Predictions of a model fitted to DFT for known or invented materials:

With ML-r2SCAN, we obtain for the (100) surface of InAlP2 in P-4m2 an ionization potential of 5.71 eV. With ML-r2SCAN, we obtain for the (112̄0) Rb₂LiBO₃ surface in #148 an ionization potential of 2.83 eV. Calculations on the (010) surface of Zn4Se3Cl2 in Pmn21 with ML-r²SCAN+rVV10 yield an ionization potential of 6.78 eV. Calculations on the (211) Rb₂ZnO₂ surface in #60 with ML-r²SCAN+rVV10 yield an ionization potential of 2.69 eV. With ML-r²SCAN+rVV10, we obtain for the (0001) LiYCd₂S₄ surface in #164 an ionization potential of 5.13 eV. Calculations on the (100) surface of LiMoSe2 in P-1 with ML-r²SCAN+rVV10 yield an ionization potential of 3.29 eV. With ML-r²SCAN+rVV10, we obtain for the (10-1) surface of Ba7Ge2Te3 in C2/m an ionization potential of 2.61 eV. With ML-r2SCAN, we obtain for the (312) BaAu₂F₈ surface in #97 an ionization potential of 8.21 eV.